Crystal; Symmetry; Functional; Result
cubic ruthenium iron carbide (Ru2Fe21C6); Fm-3m; ML-r2SCAN meta-GGA; plasma frequency 2.39 eV
Ce9Zn22Co11; Immm; ML-r2SCAN meta-GGA; plasma frequency 1.77 eV
tetragonal ScPt5In4 intermetallic; P4/mmm; ML-r2SCAN meta-GGA; plasma frequency 6.12 eV
orthorhombic Hf6Mg5Ti6Nb6 intermetallic; Imm2; ML-r2SCAN meta-GGA; plasma frequency 2.17 eV
tetragonal TiTa6V intermetallic; P-4m2; ML-r2SCAN meta-GGA; plasma frequency 4.28 eV
tetragonal manganese antimonide (Mn5Sb3); P4/mmm; ML-r2SCAN meta-GGA; plasma energy in r2SCAN 2.90 eV
Na4AgAu; Pnnn; ML-r2SCAN meta-GGA; plasma frequency 4.31 eV
MgTiZnAg4; Pmmn; ML-r2SCAN meta-GGA; plasma frequency 3.69 eV
Ta2V3P; P63/mmc; ML-r2SCAN meta-GGA; plasma frequency 3.42 eV
PtCu2Al2; I-42d; ML-r²SCAN+rVV10; plasma frequency 5.95 eV
monoclinic Sr2Pt6GeBi; C2/m; ML-r2SCAN meta-GGA; plasma frequency 3.22 eV
AlTi2Se4; Pm; ML-r²SCAN+rVV10; plasma frequency 0.87 eV
La2Rh4GaSb3; P-4m2; ML-r2SCAN meta-GGA; plasma frequency 3.52 eV
tetragonal Sn7Mg4Ba12Sb2P; P-4m2; ML-r2SCAN meta-GGA; plasma frequency 1.13 eV
Hf7Fe7Pt36Au14; Cm; ML-r2SCAN meta-GGA; plasma frequency 2.84 eV
orthorhombic strontium nickel germanide (Sr3Ni4Ge4); Immm; ML-r2SCAN meta-GGA; plasma frequency 3.50 eV
monoclinic Y4GeSbSe2; P2/m; ML-r²SCAN+rVV10; plasma frequency 3.71 eV
tetragonal Hf2Ag2In intermetallic; P4/mbm; ML-r2SCAN meta-GGA; plasma frequency 3.01 eV
hexagonal Co2Al2YLiB2; P-62m; ML-r2SCAN meta-GGA; plasma frequency 3.06 eV
rhombohedral La2Cd3Pd intermetallic; R-3m; ML-r2SCAN meta-GGA; plasma frequency 3.92 eV
tetragonal Ba2Al2Sn5 intermetallic; P4/mmm; ML-r2SCAN meta-GGA; plasma frequency 5.05 eV
monoclinic Cu3Ni2 intermetallic; C2/m; ML-r2SCAN meta-GGA; plasma frequency 5.61 eV
hexagonal Al8Fe3SiB3Os9; P6_3/mmc; ML-r²SCAN, from the Fermi surface; mean plasma frequency 2.10 eV
cubic scandium hafnium carbide (ScHf3C4); Pm-3m; ML-r2SCAN meta-GGA; plasma frequency 5.21 eV